Surrogate-model predictions

formula  symmetry  system  theory  result
monoclinic HfO2  P21/c  Mg on Hf's site next to interstitial Mn  surrogate hybrid DFT (HSE06)  Eb (Fermi level at the host's own trapped hole's level, positive if bound) 0.57 eV
α-Ge  -  vacancy-copper pair (Vac(Ge)–Cu(i))  ML-hybrid DFT (HSE06)  Eb ((Vac(Ge)-Cu(i))^{0} formed from Vac(Ge)^{-} + Cu(i)^{+}, positive if bound) 1.17 eV